Neither calculated nor measured, every value below is a machine-learned model's estimate of what the named method would find. Some random noise has been added.

Density functional theory with surrogate HSE06 puts the complex binding energy (sum of the two neutral formation energies minus that of the neutral pair) for the nearest-neighbour configuration of substitutional Zr on the Ge site and the Ba-on-Ge substitution in germanium at about 2.93 eV.
The surrogate HSE06 prediction for the defect-defect binding energy of the first-neighbour pair formed by substitutional Co on the Si site and the N interstitial in silicon (remark: all defects neutral) is about 1.5 eV.
The pairwise binding energy that surrogate HSE06 assigns to the first-neighbour pair formed by the La-on-Si substitution and an interstitial Zn atom in silicon (remark: all defects neutral) is 2.5 eV.
Surrogate HSE06 pair binding energy (neutral charge states, negative if unbound) for a single Zr atom replacing Si and substitutional H on the Si site on neighbouring sites in SiGe, ordered as zinc blende (the real alloy is random): 2.0 eV.
